A fitted model's guesses for real and hypothetical materials (not calculations):

ML-r2SCAN run on WGe2 on BP(110) finished: interface energy = 1.91 J/m²
ML-r2SCAN run on GdSi/AlP (110) finished: interface energy = -0.04 J/m²
ML-r2SCAN run on Ti2Pd3/F-terminated diamond (111) finished: interface energy = -3.93 J/m²
ML-r2SCAN run on PtSn4 on H-terminated diamond(110) finished: interface energy = -0.30 J/m²
ML-r2SCAN run on Nb3Au2 on GaSb(001) finished: interface energy = 0.65 J/m²
ML-r2SCAN run on La2Ni3/AlN (000-1) finished: interface energy = 1.32 J/m²
ML-r2SCAN run on PtTe/GaAs (100) finished: interface energy = 0.58 J/m²
ML-r2SCAN run on Ta3Au on GaAs(001) finished: interface energy = 0.83 J/m²